Q: What does ML-r²SCAN give for Ru12CuZr3 (P4/mmm)?
A: The predicted bandgap is 0.0 eV.